Surrogate-model predictions

Compound & Space group & System & Theory & Result \\
\hline
m-hafnia & - & Ba_Hf-Mnᵢ & ML-estimated HSE06 & binding energy (positive if they attract) (Fermi level at the host's own trapped hole's level) -0.55 eV \\
monoclinic zirconium dioxide & P2₁/c, no. 14 & As_O-C_Zr & ML-estimated HSE06 & binding energy (positive if they attract) (Fermi level at mid-gap) 2.56 eV \\
theta-aluminum oxide & - & Cl_O-Sr_Al & ML-predicted HSE06 & binding energy (positive if they attract) (between neutral defects) 6.45 eV \\
zincblende gallium(III) arsenide & - & Se_As-Si_As & surrogate HSE06 & binding energy (positive if they attract) (between neutral defects) 1.63 eV \\
HZO (HfZrO₄) & Pc, no. 7 & Ca_Hf-Si_Zr, alloy in an ordered configuration & ML-estimated HSE06 & binding energy (positive if they attract) (Ca_Hf(0) + Si_Zr(0) → Ca_Hf–Si_Zr(0)) 1.24 eV \\
4H-silicon carbide & - & F_C-S_C & ML-predicted HSE06 & binding energy (positive if they attract) (F_C(+1) + S_C(+2) → F_C–S_C(+3)) 0.16 eV \\
diamond-cubic germanium & Fd3̄m, no. 227 & Cr_Ge-Ga_Ge & surrogate HSE06 & binding energy (positive if they attract) (Cr_Ge(0) + Ga_Ge(-1) → Cr_Ge–Ga_Ge(-1)) 0.02 eV \\
wurtzite GaN & P63mc & Al on Ga's site next to Y on Ga's site & ML-predicted HSE06 & binding energy (positive if they attract) (Fermi level at the conduction band's bottom) 0.03 eV \\
diamond cubic Si & Fd-3m & In on Si's site next to Pd on Si's site & ML-HSE06 & binding energy (positive if they attract) (In_Si(-1) + Pd_Si(+1) → In_Si–Pd_Si(0)) 0.99 eV \\
β-silicon nitride & P6₃/m, no. 176 & Ca_Si-Se_N & estimated HSE06 & binding energy (positive if they attract) (Ca_Si(-2) + Se_N(-1) → Ca_Si–Se_N(-3)) -0.4 eV \\
alpha-quartz silicon dioxide & P3₂21, no. 154 & Cd_Si-Cᵢ & surrogate HSE06 & binding energy (positive if they attract) (Cd_Si(-2) + C_i(+1) → Cd_Si–C_i(-1)) 3.2 eV \\
tungstenite (tungsten disulphide) & P6₃/mmc, no. 194 & Ca_W-Ta_W & ML-predicted HSE06 & binding energy (positive if they attract) (Fermi level at the conduction band's bottom) -1.11 eV \\
tetragonal germania & - & Ga replacing Ge next to an interstitial vanadium atom & surrogate HSE06 & binding energy (positive if they attract) (between neutral defects) 3.92 eV \\